## Zr-Ni-Ga compound Zr2NiGa3 (No. 164)
ML-r2SCAN meta-GGA results
bulk modulus B_0: 131 GPa

## 1L WSi2N4 in contact with Au (100)
ML-r2SCAN+rVV10 with HSE06 band edges results
remark: this method failed a lab check
electron barrier height: 1.48 eV

## rubidium calcium tantalum oxide (RbCaTaO4) (No. 11)
ML-HSE06 hybrid DFT results
estimated bandgap energy: 5.86 eV

## HgI2 (P42/mnm), (101) surface
ML-r2SCAN meta-GGA results
ionization potential (IP): 6.35 eV

## magnesium cadmium vanadium fluoride (Mg4CdV3F16) (No. 44)
ML-r2SCAN+U results
remark: without LO-TO splitting
highest Γ-point phonon frequency: 544 cm-1

## KTaMn2Te3 (P21/m), (001) surface
ML-r2SCAN+rVV10 results
work function: 2.81 eV

## Er5Hf5Te16 (C2/m)
ML-HSE06 hybrid DFT results
remark: 4f levels left out
estimated bandgap energy: 0.00 eV

## Ta-Nb-Tc-W compound Ta4Nb2Tc3W3 (No. 10)
ML-r2SCAN meta-GGA results
estimated bandgap energy: 0.00 eV